Estimated by a model fitted to DFT

estimated HSE06 hybrid DFT gives a complex of a zirconium substitutional on gallium and a nickel interstitial defect in gallium nitride (remark: shallow levels aren't counted) a (2+/+) charge transition level above the VBM of 1.26 eV.
surrogate HSE06 hybrid DFT gives As on O's site next to C on O's site in α-Al2O3 (R-3c) (remark: shallow levels aren't counted) a (+/0) charge transition level above the VBM of 3.74 eV.
estimated HSE06 hybrid DFT gives a complex of a missing aluminum atom and a potassium interstitial defect in aluminum nitride (remark: shallow levels aren't counted) a (0/-) charge transition level above the VBM of 1.85 eV.
ML-estimated HSE06 hybrid DFT gives a complex of a zinc substitutional on boron and a zinc substitutional on boron in cubic boron nitride (No. 216) (remark: shallow levels aren't counted) a (0/-) charge transition level above the VBM of 1.05 eV.
ML-HSE06 hybrid DFT gives a complex of a boron substitutional on zirconium and a carbon substitutional on hafnium in monoclinic ordered Hf0.5Zr0.5O2 (No. 7) (an ordered alloy) (remark: shallow levels aren't counted) a (+/0) charge transition level above the VBM of 1.17 eV.
ML-estimated HSE06 hybrid DFT gives a complex of an arsenic substitutional on oxygen and a missing yttrium atom in bixbyite yttrium oxide (remark: shallow levels aren't counted) a (3-/4-) charge transition level above the VBM of 4.26 eV.
estimated HSE06 hybrid DFT predicts that a complex of a magnesium substitutional on hafnium and a vanadium interstitial defect in baddeleyite-type hafnium oxide (remark: shallow levels aren't counted) has a (3+/+) charge transition level above the VBM of 0.48 eV.
ML-HSE06 hybrid DFT gives a complex of a germanium substitutional on indium and a missing indium atom in indium phosphide (remark: shallow levels aren't counted) a (0/-) charge transition level above the VBM of 0.43 eV.
ML-predicted HSE06 hybrid DFT gives a complex of an iron substitutional on silicon and a lithium interstitial defect in beta-silicon nitride (No. 176) (remark: shallow levels aren't counted) a (-/3-) charge transition level above the VBM of 5.71 eV.
ML-predicted HSE06 hybrid DFT predicts that a complex of a beryllium substitutional on silicon and a phosphorus substitutional on silicon in alpha-quartz silica (remark: shallow levels aren't counted) has a (+/0) charge transition level above the VBM of 1.08 eV.
ML-HSE06 hybrid DFT predicts that a complex of tellurium at a substitutional site and an iron interstitial defect in germanium (remark: shallow levels aren't counted) has a (2+/+) charge transition level above the VBM of 0.64 eV.
estimated HSE06 hybrid DFT gives a complex of gallium on the zinc site and a potassium substitutional on indium in monoclinic IGZO (No. 10) (an ordered alloy) (remark: shallow levels aren't counted) a (0/-) charge transition level above the VBM of 0.74 eV.